Values estimated by a neural network (not calculations)

Calculations on an isolated Rh impurity in arsenic in R-3m, no. 166 with ML-r²SCAN+rVV10 yield a dissolution energy from the elemental solute of 0.00 eV.